Estimated by a model fitted to DFT

Calculations on Ga (010) in contact with GeO₂ (100) (rutile type) with ML-r2SCAN+rVV10 (remark: this method failed a lab check: a work of adhesion's change between two substrates) yield an interface separation energy of 1.1 J m⁻².
With ML-r2SCAN+rVV10, we obtain for the LiZn (111) [Fd3̄m]/Pt₂Ge (101̄0) [P6̄2m] interface a work of separation per unit area of 2.8 J m⁻².
With ML-r2SCAN+rVV10, we obtain for the Cu₃Au (111) [Pm3̄m]/Ti₅Al₂C₃ (0001) [R3̄m] interface a work of separation per unit area of 4 J m⁻².
Calculations on the Ta₅Ge₃ (110) [I4/mcm]/TeO₃ (011̄2) [R3̄c] interface with ML-r2SCAN+rVV10 (remark: this method failed a lab check: work of separation) yield a work of separation per unit area of 5.1 J m⁻².
Calculations on the CoSn₂ (100) [I4/mcm]/Rh (111) [Fm3̄m] interface with ML-r2SCAN+rVV10 yield a work of separation per unit area of 2.8 J m⁻².
With ML-r2SCAN+rVV10, we obtain for the Cu₂O (110) [Pn3̄m]/BeAl₂O₄ (010) [Pnma] interface a work of separation per unit area of 1.4 J m⁻².
Calculations on the ZrMo₂ (110) [Fd3̄m]/Pr₂O₃ (110) [Ia3̄] interface with ML-r2SCAN+rVV10 (remark: this method failed a lab check: work of separation) yield a work of separation per unit area of 2.2 J m⁻².
Calculations on the Ho (101̄0) [P6₃/mmc]/PdSi (011) [Pnma] interface with ML-r2SCAN+rVV10 yield a work of separation per unit area of 3.7 J m⁻².